a-B2Ba2O7 on a GaN substrate / ML-r²SCAN with hybrid band edges (remark: a learned potential made the glass; this method failed a lab check) / electron barrier 2.26 eV
Tl4BaSe7 (Pmn21, #31) / ML-r2SCAN meta-GGA / shear modulus 7.0 GPa
KPaUO6 (P321, #150) / ML-r2SCAN meta-GGA / electronic permittivity by r2SCAN 4.22
NaPbNdRhO6 (P21) / ML-r2SCAN meta-GGA / energy of formation -1.81 eV/atom
Mg4Ta2InSn (P4/mmm, #123) / ML-r2SCAN meta-GGA / bulk modulus 85 GPa
LaYO3 (100) (Pnma) contacted by Pt (100) (Fm-3m) / ML-r²SCAN+rVV10 with HSE06 band edges (remark: this method failed a lab check) / electron barrier 3.61 eV
RbMnBi (P4/nmm, #129) / ML-G0W0 with spin-orbit coupling / predicted band gap 1.10 eV
K4NaNb5O15 (Pm, #6) / ML-r2SCAN meta-GGA / mean electron mass 0.63 m_e
glassy Lu2O3-Ga2O3-Al2O3-SiO2 (molar ratio 28.2:28.2:25.5:18.2) / ML-r²SCAN+rVV10 (remark: a learned potential made the glass) / formation energy -2.98 eV/atom
Co2GaSe3 (Cc) / ML-r2SCAN meta-GGA / predicted band gap 0.68 eV
Li5P2N5 (C2/m, #12) / ML-r2SCAN meta-GGA / mean electron mass 0.79 m_e
CsNiPO4·H2O (Pmn21), (010) surface, from the bulk band edges / ML-HSE06 hybrid DFT / ionization energy 5.39 eV